These calculated values have been blurred a little, so none is exact

monoclinic HfO₂, copper–strontium complex (Cuᵢ–Sr_Hf); approximate HSE06; Eb for Sr_Hf′ + Cuᵢ•• → (Sr_Hf–Cuᵢ)• (isolated defects minus complex): 1.15 eV